Neither calculated nor measured, every value below is a machine-learned model's estimate of what the named method would find. Some random noise has been added.

Method: ML-estimated DFT-r2SCAN; property: interfacial segregation energy; structure: the B_Si substitutional defect at the Hf$_5$Ge$_3$/Si(111) interface (remark: an idealized interface); value: about -1.1 eV.
Question: For Pt on Ge's site next to interstitial Ni in zinc-blende SiGe (F-43m, an ordered alloy), what is the association energy (neutral defects, energy released on pairing) in ML-estimated DFT-HSE06? Answer: about 1.6 eV.
ML-estimated DFT-r2SCAN predicts the bulk-to-interface segregation energy for a single Sb atom replacing Ge at the boundary between Ge(001) and a film of Zr (hcp) (remark: an idealized interface) to be -1.3 eV.
Density functional theory with ML-estimated r2SCAN+rVV10 puts the film-substrate work of separation (including relaxation, with the impurity remaining on the surface where it is more stable) for Ag(111) on OsB$_2$(210) with 1/4 ML of S trapped beneath the film (remark: this method has passed no lab check, and failed one on pairs that react) at 1.6 J/m^2.
Q: What is the ML-estimated DFT-HSE06 binding energy of the complex for neutral defects (positive = bound) for a pair made of a vacancy on the Ga sublattice and Ru incorporated on the Ga sublattice in As1 Ga1? A: 0.78 eV.
The binding energy (drop in energy from two distant neutral defects to one neutral pair) for 1L-WS$_2$ with Ge occupying one W site sitting right next to an adsorbed Cl atom, according to ML-estimated DFT-HSE06, is 1.31 eV.
